Pnma GeSe(100) on Cm B4C(010) was studied in ML-r2SCAN+rVV10 with HSE06 band edges, where its valence-band offset (GeSe minus B4C) equals 0.9 eV.
P4/n SrBr2(001) on C2/m AlNbO4(20-1) was studied in ML-r2SCAN+rVV10 with HSE06 band edges, where its valence-band offset (SrBr2 minus AlNbO4) equals 0.4 eV.